{"formula": "Bi12TcO20", "sg": "I23", "xc": "ML-r²SCAN, quasi-harmonic to first order", "mean linear thermal expansion coefficient at 300 K from r2SCAN [ppm/°C]": 15}
{"formula": "CaMg3Be3BAu16", "sg": "P6/mmm", "xc": "ML-r²SCAN, quasi-harmonic to first order", "mean linear thermal expansion coefficient at 300 K from r2SCAN [ppm/°C]": 16}
{"formula": "Mg5Al7O16", "sg": "P2/m", "xc": "ML-r²SCAN, quasi-harmonic to first order", "mean linear thermal expansion coefficient at 300 K from r2SCAN [ppm/°C]": 7}
{"formula": "V7FeN16O48", "sg": "Pmmn", "xc": "ML-r²SCAN, quasi-harmonic to first order", "mean linear thermal expansion coefficient at 300 K from r2SCAN [ppm/°C]": 17}
{"formula": "VZn", "sg": "Cmme", "xc": "ML-r2SCAN meta-GGA", "average linear thermal expansion coefficient at 300 K [ppm/°C]": 13}
{"formula": "BiMoO4", "sg": "Cmcm", "xc": "ML-r2SCAN meta-GGA", "average linear thermal expansion coefficient at 300 K [ppm/°C]": 8}
{"formula": "CaTaSbO6", "sg": "C2/m", "xc": "ML-r²SCAN, quasi-harmonic to first order", "mean linear thermal expansion coefficient at 300 K from r2SCAN [ppm/°C]": 6}
{"formula": "defect chalcopyrite zinc indium selenide", "xc": "ML-r²SCAN+rVV10, quasi-harmonic to first order", "mean linear thermal expansion coefficient at 300 K from r2SCAN [ppm/°C]": 8}
{"formula": "Ru3Si", "sg": "I4/mcm", "xc": "ML-r2SCAN meta-GGA", "average linear thermal expansion coefficient at 300 K [ppm/°C]": 8}
{"formula": "CaTcB4", "sg": "Cmmm", "xc": "ML-r²SCAN, quasi-harmonic to first order", "mean linear thermal expansion coefficient at 300 K from r2SCAN [ppm/°C]": 6}
{"formula": "Ca5P4", "sg": "Cmce", "xc": "ML-r2SCAN meta-GGA", "average linear thermal expansion coefficient at 300 K [ppm/°C]": 14}
{"formula": "V2Pd21Nb6", "sg": "Fm-3m", "xc": "ML-r2SCAN meta-GGA", "average linear thermal expansion coefficient at 300 K [ppm/°C]": 10}
{"formula": "ZnGaAsTe", "sg": "R3m", "xc": "ML-r²SCAN+rVV10, quasi-harmonic to first order", "mean linear thermal expansion coefficient at 300 K from r2SCAN [ppm/°C]": 7}
{"formula": "ZnMn4S8", "sg": "R-3m", "xc": "ML-r²SCAN+rVV10, quasi-harmonic to first order", "mean linear thermal expansion coefficient at 300 K from r2SCAN [ppm/°C]": 16}
{"formula": "TaNb3Ge4N12", "sg": "C2/c", "xc": "ML-r²SCAN, quasi-harmonic to first order", "mean linear thermal expansion coefficient at 300 K from r2SCAN [ppm/°C]": 4}
{"formula": "La2NiAg4B4", "sg": "Pmmm", "xc": "ML-r²SCAN, quasi-harmonic to first order", "mean linear thermal expansion coefficient at 300 K from r2SCAN [ppm/°C]": 13}
{"formula": "RhCu", "sg": "P4/nmm", "xc": "ML-r²SCAN, quasi-harmonic to first order", "mean linear thermal expansion coefficient at 300 K from r2SCAN [ppm/°C]": 11}
{"formula": "HfGa4O8", "sg": "C2/c", "xc": "ML-r²SCAN, quasi-harmonic to first order", "mean linear thermal expansion coefficient at 300 K from r2SCAN [ppm/°C]": 4}
{"formula": "full-Heusler Ru2TiSi", "xc": "ML-r2SCAN meta-GGA", "average linear thermal expansion coefficient at 300 K [ppm/°C]": 7}
{"formula": "PrScSb2O8", "sg": "I222", "xc": "ML-r²SCAN, quasi-harmonic to first order", "mean linear thermal expansion coefficient at 300 K from r2SCAN [ppm/°C]": 5}
{"formula": "KTa3O8", "sg": "P2_1/c", "xc": "ML-r²SCAN, quasi-harmonic to first order", "mean linear thermal expansion coefficient at 300 K from r2SCAN [ppm/°C]": 8}
{"formula": "CsAsTeO6", "sg": "P312", "xc": "ML-r2SCAN meta-GGA", "average linear thermal expansion coefficient at 300 K [ppm/°C]": 9}
{"formula": "sodium orthotantalate (Na3TaO4)", "sg": "C2/c", "xc": "ML-r²SCAN, quasi-harmonic to first order", "mean linear thermal expansion coefficient at 300 K from r2SCAN [ppm/°C]": 19}
{"formula": "Sc3Ni3Rh4", "sg": "P-3m1", "xc": "ML-r²SCAN, quasi-harmonic to first order", "mean linear thermal expansion coefficient at 300 K from r2SCAN [ppm/°C]": 10}
{"formula": "Bi2MnScO6", "sg": "P-1", "xc": "ML-r2SCAN meta-GGA", "average linear thermal expansion coefficient at 300 K [ppm/°C]": 9}
{"formula": "TaGaOs", "sg": "Pnma", "xc": "ML-r²SCAN, quasi-harmonic to first order", "mean linear thermal expansion coefficient at 300 K from r2SCAN [ppm/°C]": 7}
{"formula": "Hf3TiNi2Pd2Ge4", "sg": "Cmm2", "xc": "ML-r²SCAN+rVV10, quasi-harmonic to first order", "mean linear thermal expansion coefficient at 300 K from r2SCAN [ppm/°C]": 9}
{"formula": "ZnTe2", "sg": "Pbcn", "xc": "ML-r²SCAN, quasi-harmonic to first order", "mean linear thermal expansion coefficient at 300 K from r2SCAN [ppm/°C]": 15}
{"formula": "TiFeGaC", "sg": "P6_3mc", "xc": "ML-r²SCAN, quasi-harmonic to first order", "mean linear thermal expansion coefficient at 300 K from r2SCAN [ppm/°C]": 9}
{"formula": "SrAg3Ga", "sg": "I4mm", "xc": "ML-r²SCAN, quasi-harmonic to first order", "mean linear thermal expansion coefficient at 300 K from r2SCAN [ppm/°C]": 19}
{"formula": "CaLaCuO2(AlO3)", "sg": "P4bm", "xc": "ML-r²SCAN, quasi-harmonic to first order", "mean linear thermal expansion coefficient at 300 K from r2SCAN [ppm/°C]": 11}
{"formula": "Mg3Zr12NiIrRh21", "sg": "Imm2", "xc": "ML-r²SCAN, quasi-harmonic to first order", "mean linear thermal expansion coefficient at 300 K from r2SCAN [ppm/°C]": 8}